Estimates from a network trained on simulations for possibly hypothetical materials (not simulated directly)

Compound  Method  Remark  n-type barrier height [eV]
film of ZrW2 (110) [Fd-3m] on CdSnP2 (100) [I-42d]  ML-r²SCAN+rVV10 with HSE06 band edges  this method failed a lab check  0.41
film of TaS2 (0001) [P63/mmc] on Be2C (111) [Fm-3m]  ML-r²SCAN+rVV10 with HSE06 band edges  this method failed a lab check  1.67
film of Nb2AlC (0001) [P63/mmc] on AlN (11-20) [P63mc], lattice match 3  ML-r²SCAN+rVV10 with HSE06 band edges  this method failed a lab check  2.34
P63/mmc Ti(10-10) on F-43m CuI(100)  ML-r²SCAN+rVV10 with HSE06 band edges  this method failed a lab check  1.57